crystal & space group & case & method & result \\
\hline
NaSr2Ge2 & No. 127 & - & ML-r2SCAN & volume-specific absorption cross-section σ_abs/V of a small sphere in H₂O (400–700 nm) 17.0 μm²/μm³ \\
ordered K0.25Rb0.75RhO2 & No. 186 & - & ML-r2SCAN & specific heat at constant volume at 298 K 0.387 J/g·K \\
Sr2GeGaO5 & No. 46 & neutral vacant Ga site, gallium chemical potential at its upper limit & ML-r2SCAN+U & net magnetic moment change Δμ 0.66 μB \\
Ho3VO6 & No. 148 & - & ML-r2SCAN+U & n-type DOS effective mass 11.0 m0 \\